{"compound": "USn2Se4 (0 1 0)", "space_group": "Pbam", "method": "ML-DFT-r2SCAN", "surface energy σ [J/m^2]": 0.14}
{"compound": "Ba2Sb2O7", "space_group": "Imma", "system": "Y incorporated on the Ba sublattice (Y_Ba), in the growth environment that most promotes this defect", "method": "ML-r2SCAN with HSE06 band edges", "remark": "further charges may be stable", "formation energy with the Fermi level at midgap [eV]": -0.55}
{"compound": "YAlSeS2", "space_group": "Pnma", "method": "ML-DFT-r2SCAN", "electronic dielectric permittivity εel (r2SCAN meta-GGA)": 6.90}
{"compound": "La2CrPaO7", "space_group": "Imma", "method": "ML-r2SCAN+U and HSE06", "total (electronic + ionic) dielectric constant": 22.5}
{"compound": "MnCo7Al6", "space_group": "I41/amd", "method": "ML-DFT-r2SCAN", "estimated electronic band gap [eV]": 0.00}
{"compound": "YAu in contact with c-BN (110)", "method": "ML-DFT-r2SCAN", "interface energy per unit area [J/m^2]": 2.66}
{"compound": "Sc5NiCu4", "space_group": "P4/mmm", "method": "ML-r2SCAN, quasi-harmonic to first order", "average linear CTE at 300 K (r2SCAN) [ppm/°C]": 12.8}
{"compound": "WTe2 (001) [Pmn21] grown on SrS2 (112) [I4/mcm], coincidence cell 3", "method": "ML-r2SCAN+rVV10", "remark": "this method failed a lab check", "work of separation W_sep [J/m^2]": 0.39}
{"compound": "Ti (10-11)/1L-SnO junction", "method": "ML-r2SCAN+rVV10 with HSE06 band edges", "remark": "this method failed a lab check", "Schottky barrier height for electrons [eV]": 1.73}
{"compound": "Cd2MnSe3 (1 7 2)", "space_group": "Imm2", "method": "ML-r2SCAN+rVV10", "VBM depth below vacuum [eV]": 5.89}
{"compound": "amorphous Si51Mg43La6 oxynitride with 21% N", "method": "ML-DFT-r2SCAN", "remark": "a learned potential made the glass", "static dielectric constant ε0": 9.1}
{"compound": "Ti3Al4Ga2O15", "space_group": "Pnnm", "method": "ML-DFT-r2SCAN", "hole effective mass [m_e]": 4.4}
{"compound": "Si0.8125Ge0.1875/GaAs0.75Sb0.25 on Ge(001)", "method": "ML-HSE06+SOC", "remark": "this method failed a lab check", "Ec(GaAs0.75Sb0.25) - Ec(Si0.8125Ge0.1875) [eV]": 0.57}
{"compound": "Ta2PdTe5", "space_group": "Cmcm", "method": "ML-r2SCAN+rVV10", "formation enthalpy [eV/atom]": -0.41}
{"compound": "junction between β-Al0.75In0.5Ga0.75O3 and β-AlGaO3, coherently strained to (−201)-oriented β-Ga2O3", "method": "an ML model of a dielectric-dependent hybrid+SOC", "remark": "this method failed a lab check", "Ev(β-Al0.75In0.5Ga0.75O3) - Ev(β-AlGaO3) [eV]": 0.49}
{"compound": "amorphous In70Sn18Ga12 oxide", "method": "ML-DFT-r2SCAN", "remark": "a learned potential made the glass", "static dielectric constant ε0": 15.5}